Neural-network predictions for possibly hypothetical materials (not calculations)

Calculations on monoclinic HfNa in Cm, monoclinic with ML-r2SCAN yield a Poisson ratio (ν) of 0.274. Calculations on trigonal HfNbSb$_{2}$ in P-3m1, trigonal with ML-r2SCAN yield a Poisson ratio (ν) of 0.272.